Surrogate-model predictions

According to surrogate r2SCAN, Se interstitial in charge state 0 in monoclinic HfO2 has a migration enthalpy of 1.98 eV.